ML estimates for real and hypothetical materials:

[ML-DFT-r2SCAN] a-Ti0.55Si0.45O1.22N0.52 (remark: a learned potential made the glass): form. energy = -2.32 eV atom⁻¹
[ML-DFT-r2SCAN] amorphous As91Ti9 oxide (remark: a learned potential made the glass): form. energy = -1.89 eV atom⁻¹
[ML-r2SCAN+D3] amorphous Ge31Sb14S55 (remark: a learned potential made the glass): form. energy = -0.19 eV atom⁻¹
[ML-r2SCAN+D3] a-Ge21As48Sb12Se19 (at.%) (remark: a learned potential made the glass): form. energy = 0.02 eV atom⁻¹
[ML-r2SCAN+D3] amorphous Ge13Sb5Te74Se8 (remark: a learned potential made the glass): form. energy = 0.06 eV atom⁻¹
[ML-DFT-r2SCAN] a-SiO2–SrO (87 mol% SiO2, 13 mol% SrO) (remark: a learned potential made the glass): form. energy = -2.97 eV atom⁻¹
[ML-r2SCAN+D3] amorphous Ta19Cu81 (remark: a learned potential made the glass): form. energy = -1.47 eV atom⁻¹
[ML-r2SCAN+D3] amorphous Ge12As11Te77 (remark: a learned potential made the glass): form. energy = 0.10 eV atom⁻¹
[ML-r2SCAN+D3] a-Ga10Ge13Si18Se59 (at.%) (remark: a learned potential made the glass): form. energy = -0.34 eV atom⁻¹
[ML-DFT-r2SCAN] a-Si0.72Al0.19Sr0.09O1.02N0.53 (remark: a learned potential made the glass): form. energy = -2.29 eV atom⁻¹
[ML-DFT-r2SCAN] a-Si0.59Ta0.41O1.1N0.74 (remark: a learned potential made the glass): form. energy = -2.07 eV atom⁻¹
[ML-r2SCAN+D3] a-Ga6Si10Se73S11 (at.%) (remark: a learned potential made the glass): form. energy = -0.15 eV atom⁻¹
[ML-DFT-r2SCAN] a-Si0.64Al0.24Sc0.12O1.66N0.11 (remark: a learned potential made the glass): form. energy = -2.90 eV atom⁻¹
[ML-r2SCAN+D3] a-Ge14Si19Se40S27 (at.%) (remark: a learned potential made the glass): form. energy = -0.38 eV atom⁻¹
[ML-DFT-r2SCAN] a-Al2O3–La2O3–Ta2O5–SiO2 (48.6 mol% Al2O3, 23.9 mol% La2O3, 11 mol% Ta2O5, 16.5 mol% SiO2) (remark: a learned potential made the glass): form. energy = -3.29 eV atom⁻¹
[ML-r2SCAN+D3] a-As19Sb81 (at.%) (remark: a learned potential made the glass): form. energy = -0.01 eV atom⁻¹
[ML-r2SCAN+D3] a-Ga4Si10Te86 (at.%) (remark: a learned potential made the glass): form. energy = 0.05 eV atom⁻¹
[ML-DFT-r2SCAN] a-SiO2–MgO–Al2O3 (59.4 mol% SiO2, 36.5 mol% MgO, 4.2 mol% Al2O3) (remark: a learned potential made the glass): form. energy = -2.94 eV atom⁻¹
[ML-DFT-r2SCAN] amorphous S64Mg30Y6 oxynitride with 28% N (remark: a learned potential made the glass): form. energy = -2.01 eV atom⁻¹
[ML-DFT-r2SCAN] a-Al2O3–MgO–Ga2O3 (29.9 mol% Al2O3, 54 mol% MgO, 16.1 mol% Ga2O3) (remark: a learned potential made the glass): form. energy = -2.81 eV atom⁻¹
[ML-DFT-r2SCAN] amorphous Si79Al12Y9 oxide (remark: a learned potential made the glass): form. energy = -3.01 eV atom⁻¹
[ML-DFT-r2SCAN] amorphous Si74Sc26 oxynitride with 34% N (remark: a learned potential made the glass): form. energy = -2.40 eV atom⁻¹
[ML-r2SCAN+D3] a-Ga16Ge22Sb14Se48 (at.%) (remark: a learned potential made the glass): form. energy = -0.25 eV atom⁻¹
[ML-r2SCAN+D3] a-Ge18As25Te28Se29 (at.%) (remark: a learned potential made the glass): form. energy = 0.00 eV atom⁻¹
[ML-r2SCAN+D3] amorphous Ge8Si5Te87 (remark: a learned potential made the glass): form. energy = 0.09 eV atom⁻¹
[ML-DFT-r2SCAN] a-SiO2–Al2O3–Ta2O5 (69.3 mol% SiO2, 26.1 mol% Al2O3, 4.6 mol% Ta2O5) (remark: a learned potential made the glass): form. energy = -2.97 eV atom⁻¹
[ML-r2SCAN+D3] amorphous Ge32Sb18Te39Se11 (remark: a learned potential made the glass): form. energy = 0.02 eV atom⁻¹
[ML-r2SCAN+D3] a-Si7As93 (at.%) (remark: a learned potential made the glass): form. energy = -0.01 eV atom⁻¹
[ML-r2SCAN+D3] a-Ge23As12Te10S55 (at.%) (remark: a learned potential made the glass): form. energy = -0.17 eV atom⁻¹
[ML-DFT-r2SCAN] amorphous Ti64Si34Mg2 oxide (remark: a learned potential made the glass): form. energy = -2.91 eV atom⁻¹
[ML-r2SCAN+D3] a-Si5As36Se59 (at.%) (remark: a learned potential made the glass): form. energy = -0.08 eV atom⁻¹
[ML-DFT-r2SCAN] amorphous Au48La26Si26 oxide (remark: a learned potential made the glass): form. energy = -2.34 eV atom⁻¹